# Approximate values from a learned model

When a TaS2/BeTe (110) Schottky contact is calculated with ML-r²SCAN, the interface energy is 0.4 J/m².
When Pu migration by the vacancy mechanism in La2AcPuO8 (P2/m) (charge: 1, path: the easiest) is calculated with ML-HSE06 on a learned potential's paths, the migration barrier is 2.8 eV.
When Pm-3m LiTl(100) on F-43m ZnS(110), fit 2 is calculated with ML-r²SCAN+rVV10 with HSE06 band edges (remark: this method failed a lab check), the electron barrier is 1.1 eV.
When Y10In9Ag10Au4 (P-62m) is calculated with ML-r²SCAN, the bulk modulus is 82 GPa.